Surrogate-model predictions:

At the ML-HSE06, on the structure from r2SCAN+rVV10 level, Cs4VTe4 [No. 137] shows an ε∞ (HSE06) of 4.21.
At the ML-r²SCAN level, Ca2ZnSe3O9 [No. 62] shows a r2SCAN electronic dielectric constant of 3.14.
According to ML-r²SCAN, Ba17Zn7TeSe7O48 [Fddd] has a r2SCAN electronic dielectric constant of 3.98.
According to ML-HSE06, Ca9Ag4AsS4Br17 [No. 186] has an optical permittivity ε_opt of 3.77.
At the ML-PBE0 level, TiSeO4 [No. 33] shows an optical permittivity ε_opt of 4.58.
According to ML-HSE06, TlBaVO4 [No. 62] has an optical permittivity ε_opt of 3.89.
According to ML-r2SCAN and r2SCAN+rVV10, BaAg2SiSe4 [P4332] has an optical permittivity ε_opt of 6.70.
According to ML-HSE06, KLi2PTe4 [No. 121] has an optical permittivity ε_opt of 5.98.
According to ML-r2SCAN+U and HSE06, HfWO4 [No. 65] has an optical permittivity ε_opt of 5.21.
According to ML-HSE06, on the structure from r2SCAN, HgZnS2 [No. 33] has an ε∞ (HSE06) of 6.21.
At the ML-r2SCAN+U and HSE06 level, Zn2SbAs3O12 [No. 12] shows an optical permittivity ε_opt of 3.42.
At the ML-r2SCANh level, Sr3GeO5 [R3m] shows an optical permittivity ε_opt of 3.12.
At the ML-r²SCAN level, La2FeN3 [No. 71] shows an optical permittivity ε_opt of 13.0.
According to ML-HSE06, Mg11Ti3Bi2O20 [P4/n] has an optical permittivity ε_opt of 3.95.
According to ML-r²SCAN, P2O5 [No. 40] has an optical permittivity ε_opt of 2.47.
At the ML-r²SCAN level, La4Mn3Sn3B2O18 [No. 46] shows a r2SCAN electronic dielectric constant of 4.21.
At the ML-HSE06 level, LiGaAl2O5 [No. 46] shows an optical permittivity ε_opt of 3.06.
At the ML-r2SCAN and r2SCAN+rVV10 level, LaSCl [No. 62] shows an optical permittivity ε_opt of 5.40.
At the ML-r²SCAN level, ZnAu2F8 [No. 144] shows an optical permittivity ε_opt of 2.79.
According to ML-r²SCAN, K4B3Si3O12Br [No. 20] has an optical permittivity ε_opt of 2.43.
According to ML-r²SCAN, BiHoS3 [No. 11] has a r2SCAN electronic dielectric constant of 7.70.
According to ML-r²SCAN, Cr2W2O9 [No. 167] has a r2SCAN electronic dielectric constant of 6.95.
At the ML-r²SCAN level, Li3Y2C6O10F3 [No. 2] shows an optical permittivity ε_opt of 2.66.
At the ML-HSE06 level, SrTiO3 [No. 160] shows an optical permittivity ε_opt of 4.84.